Surrogate-model predictions

Compound & Method & Remark & Work of separation per unit area [J/m²] \\
\hline
P63/mmc AuSn (10-10)/Fm-3m silver (111) & ML-r2SCAN+rVV10 & - & 1.52 \\
Pnma Ru4Si3(001) on Cc Ga2Se3(010) & ML-r2SCAN+rVV10 & this method failed a lab check: work of separation & 1.77 \\
Pm-3n V3Sn (110)/P6/mmm titanium diboride (10-11) & ML-r2SCAN+rVV10 & - & 5.07 \\
Pnma titanium monosilicide (001)/Fm-3m erbium antimonide (100) & ML-r2SCAN+rVV10 & - & 1.48 \\
I4/mmm lead tetrafluoride (001)/Fm-3m lithium iodide (100) & ML-r2SCAN+rVV10 & - & 0.75 \\
Fm-3m Co2MnGa (100)/Fm-3m strontium fluoride (110) & ML-r2SCAN+rVV10 & this method failed a lab check: work of separation & 0.83 \\
P63/mmc Ru(0001) on Fm-3m Co2MnGa(100) & ML-r2SCAN+rVV10 & - & 5.4 \\
P63/mmc RhTe(10-11) on R-3m AgScO2(01-12) & ML-r2SCAN+rVV10 & this method failed a lab check: work of separation & 0.97 \\